Q: What does ML-r²SCAN+rVV10 give for Fm-3m Rb2Se(110) on P42/mnm SnO2(100) (remark: this method failed a lab check)?
A: The interface separation energy is 0.85 J/m2.

Q: What does ML-r²SCAN+rVV10 give for zircon-type GdVO4(100)/orthorhombic Bi2SiO5(110) (remark: this method failed a lab check)?
A: The interface separation energy is 0.93 J/m2.

Task: estimate the ML-r²SCAN+rVV10 result for bcc V(110)/cubic Na2S(111) (remark: this method failed a lab check).
Answer: interface separation energy 0.68 J/m2

Q: What does ML-r²SCAN+rVV10 give for hexagonal Nd(0001)/cubic ZrO2(111) (remark: this method failed a lab check)?
A: The interface separation energy is 1.65 J/m2.